The following values are all machine-learning estimates of the named functional's results, rather than calculations or measurements. Some random noise has been added.

Entry for the Y-As pair (Y_Ge–As_Ge) in zinc-blende Si₀.₅Ge₀.₅ (ordered alloy phase): ML-predicted HSE binding energy (positive if they attract) (between neutral defects) = 1.28 eV.
Here the binding energy (positive if they attract) (between neutral defects) for Sb at a substitutional site adjacent to a Cl interstitial in Si is given by ML-predicted HSE as about 0.7 eV.
If ML-predicted r²SCAN is used for the carbon-on-Ge substitution at the interface between TiNiGa and Ge(110) (remark: an idealized interface), the resulting dopant segregation energy (positive if the dopant prefers the semiconductor interior to every interface site) is -3.0 eV.
Question: For the Pt(001)-on-Pd-terminated PdCoO2(0001) interface carrying chlorine at an areal density of 4.9 nm^-2 (remark: this method has passed no lab check, and failed one on pairs that react), what is the work of separation (relaxed separated slabs minus the joined interface, per unit area, with the impurity on its preferred side) in ML-predicted r2SCAN+rVV10? Answer: 0.8 J/m^2.
The predicted relaxed work of separation (impurity left on the energetically preferred surface) for Pb(001) deposited over chlorine impurities at 8.7e14 cm⁻² on LaB6(111) (remark: not checked against measurements), using ML-predicted r²SCAN, is 0.3 J/m^2.
If you need the binding energy (neutral defects, energy released on pairing) for Sb on O's site next to Ta on Sc's site in cubic Sc2O3 (Ia-3), ML-predicted HSE gives 2.5 eV.
The ML-predicted r²SCAN relaxed separation energy per unit area for the Sb(0001)/Hf-terminated HfB2(0001) interface after the addition of sulfur at 1.43 monolayer coverage (remark: not checked against measurements) is 0.36 J/m^2.
If ML-predicted HSE is used for the (Oᵢ–Znᵢ) defect complex in β-silicon nitride, the resulting pairing energy (isolated defects minus complex) for neutral pair from neutral constituents is about 4.17 eV.
